Estimates for ideal, clean interfaces

Nb2C(100)/trigonal SiO2(10-10) interface
functional: ML-predicted r²SCAN+rVV10
remark: this method failed a lab check: work of separation
work of interfacial separation: 3.2 J/m²

PbClF(001)/WSe2(0001) interface
functional: ML-predicted r²SCAN+rVV10
work of interfacial separation: 0.3 J/m²